These calculated values have been blurred a little, so none is exact

HfZrO4 (Pc), complex of Ga at a Hf site and Y replacing a Zr atom, an ordered alloy by approximate HSE06 (remark: the host may rearrange around Ga_Hf–Y_Zr(+1)) -> transition level above valence band (+1/0) 0.71 eV
cubic BN, S on N's site by approximate HSE06 (remark: at or just beyond a band edge in HSE06) -> +1/-1 ionization level above the VBM 5.72 eV
wurtzite ZnO (P63mc), nearest-neighbour pair of a single Sn atom replacing Zn and Sn occupying one Zn site by approximate HSE06 (remark: at or just beyond a band edge in HSE06) -> transition level above valence band (+2/0) 2.55 eV
monoclinic ZrO2, F on the O site paired with a Ga atom occupying a Zr site by approximate HSE06 -> transition level above valence band (0/-2) 5.3 eV
4H-SiC (P63mc), first-neighbour pair formed by an interstitial O atom and the F interstitial by approximate HSE06 -> ε(+1/-1) − E_V 1.53 eV
β-Si3N4, complex of carbon replacing a nitrogen atom and substitutional oxygen on the nitrogen sublattice by approximate HSE06 (remark: C_N–O_N(-1) has rearranged away from the named sites; the host may rearrange around C_N–O_N(-1)) -> ε(0/-1) − E_V 4.29 eV
wurtzite AlN, Ca_Al-Y_Al pair by approximate HSE06 -> transition level above valence band (0/-1) 1.05 eV
β-Ga2O3, Fe at a Ga site paired with substitutional Ge on the Ga sublattice by approximate HSE06 -> +1/0 thermodynamic level (from VBM) 4.02 eV
monoclinic HfO2, S_O substitution next to strontium on the hafnium site by approximate HSE06 (remark: S_O–Sr_Hf(+4) may not be converged) -> +4/+2 thermodynamic level (from VBM) 1.61 eV
α-quartz SiO2, zirconium at a silicon site paired with a V_Si vacancy by approximate HSE06 (remark: Zr_Si–v_Si(-2) can rearrange into a lower defect; Zr_Si–v_Si(-2) may not be converged; Zr_Si–v_Si can rearrange into a lower defect) -> -1/-2 level relative to the VBM 6.28 eV
crystalline InGaZnO4, with Ga and Zn ordered in rows, N on the O site next to a V_Ga vacancy by approximate HSE06 (remark: the host may rearrange around N_O–v_Ga(+4); N_O–v_Ga(+4) may not be converged; the host may rearrange around N_O–v_Ga(+2)) -> ε(+4/+2) above the valence band maximum 0.7 eV
α-Al2O3 (R-3c), C on O's site next to Ca on Al's site by approximate HSE06 (remark: the host may rearrange around C_O–Ca_Al(+2)) -> thermodynamic +2/+1 level above the valence band 2.64 eV
wurtzite GaN, first-neighbour pair formed by Be on the Ga sublattice and the Fe-on-Ga substitution by approximate HSE06 -> thermodynamic +1/0 level above the valence band 0.51 eV